Neural-network predictions for possibly hypothetical materials (not first-principles results)

Task: estimate the ML-r2SCAN+rVV10 result for LaAgSn2Se4 (P2/m, #10).
Answer: E_form -0.91 eV atom⁻¹

Task: estimate the ML-r2SCAN0 result for Rb2Ra2TeO6 (C2/c).
Answer: E_form -2.02 eV atom⁻¹

Q: What does ML-r²SCAN give for K3Rb3SbAsH4 (P-1, #2)?
A: The E_form is -0.40 eV atom⁻¹.

Task: estimate the ML-r2SCAN+rVV10 result for Tl4Sn2Te7Se (Cm, #8).
Answer: E_form -0.25 eV atom⁻¹

Task: estimate the ML-r²SCAN result for Lu8ZnNi7Sn16 (Pmc21, #26).
Answer: E_form -0.49 eV atom⁻¹

Task: estimate the ML-HSE result for Cs2Cd2MgSnSb4 (C222, #21).
Answer: E_form -0.40 eV atom⁻¹

Task: estimate the ML-r²SCAN result for GaMo3N5 (Cmc21, #36).
Answer: E_form -0.48 eV atom⁻¹

Task: estimate the ML-r²SCAN result for ScTa2CrNi8Pt (P4/mmm).
Answer: E_form -0.31 eV atom⁻¹

Task: estimate the ML-r2SCAN+rVV10 result for Hg3(BO3)2 (R-3c).
Answer: E_form -1.43 eV atom⁻¹

Task: estimate the ML-r2SCAN+rVV10 result for SiAs2S4 (C2, #5).
Answer: E_form -0.33 eV atom⁻¹

Q: What does ML-r2SCAN+rVV10 give for Ge8H10N4O4S (P-1, #2)?
A: The E_form is -0.55 eV atom⁻¹.

Q: What does ML-r²SCAN give for W3Ir3Cd (Pbcm)?
A: The E_form is -0.14 eV atom⁻¹.